Estimates for ideal, clean interfaces

compound & functional & remark & work of separation [J/m²] \\
\hline
Fm-3m TbAs(100) on Fm-3m Rb2Se(110) & estimated r2SCAN+rVV10 & this method failed a lab check: work of separation & 0.56 \\
film of tetragonal BaCu$_2$O$_2$(001) on cubic CrN(100) & estimated r2SCAN+rVV10 & - & 1.44 \\
film of cubic Cu$_3$Au(100) on C49 ZrSi$_2$(001) & estimated r2SCAN+rVV10 & - & 3.13 \\
film of orthorhombic Y$_4$C$_5$(010) on rhombohedral Bi$_2$Te$_3$(0001) & estimated r2SCAN+rVV10 & this method failed a lab check: work of separation & 1.71 \\